Estimates from a network trained on simulations for known or invented materials (not simulated directly):

With ML-r2SCAN+rVV10, we obtain for orthorhombic thallium fluoride (100)/cubic yttrium hexaboride (111) a d_min (film–substrate) of 2.92 Å.

Calculations on TaVMo (P4/nmm) with ML-r²SCAN yield an interconnect figure of merit ρλ of 6.7 ×10⁻¹⁶ Ω m².

With ML-r²SCAN, we obtain for AgCoTeO6 (Cc) an average volume per atom of 11.5 Å³/atom.

Calculations on Mn2Ga4CoCu5Pt7 (R-3m) with ML-r²SCAN yield a ΔH_f (incl. SOC) of -0.40 eV/atom.